## B3 CaO, neutral O vacancy (V_O), O-rich
ML-r²SCAN results
defect formation energy: 6.65 eV

## TlAgCdHgSe4 (I-4), neutral Tl vacancy, Tl-rich
ML-r²SCAN results
defect formation energy: 2.83 eV

## Ir₆Sn₅Cr₂ intermetallic (P6̄2m), neutral Cr vacancy (V_Cr), Cr-rich
ML-r²SCAN results
defect formation energy: 1.09 eV

## Sc₂Ta₆Cr₆RuO₃ (P6₃/mmc), neutral O vacancy (V_O), O-rich
ML-r²SCAN results
defect formation energy: 5.68 eV

## Cd4PoTe3 (I-42m), neutral Cd vacancy, Cd-rich
ML-r2SCAN+rVV10 results
defect formation energy: 2.22 eV

## calcium silver oxide (Ca₄AgO₅) (C2/m), neutral O vacancy (V_O), O-rich
ML-r²SCAN results
defect formation energy: 2.46 eV

## nickel aluminum antimonide (Ni₅AlSb) (P4/mmm), neutral Ni vacancy (V_Ni), Ni-rich
ML-r2SCAN+rVV10 results
defect formation energy: 1.08 eV

## zinc hafnium cerium chloride (ZnHf₄Ce₂Cl₁₂) (P1̄), neutral Cl vacancy (V_Cl), Cl-rich
ML-r2SCAN+rVV10 results
defect formation energy: 4.48 eV

## scandium germanide (Sc₃Ge₅) (Fdd2), neutral Sc vacancy (V_Sc), Sc-rich
ML-r²SCAN results
defect formation energy: 2.93 eV

## LaNi7O12 (Im-3), neutral O vacancy, O-rich
ML-r²SCAN results
defect formation energy: 2.11 eV

## HfSi2 (Cmcm), neutral Hf vacancy, Hf-rich
ML-r²SCAN results
defect formation energy: 3.28 eV

## calcium zinc lead oxide (CaZn₂Pb₂O₅) (P1), neutral O vacancy (V_O), O-rich
ML-r²SCAN results
defect formation energy: 3.73 eV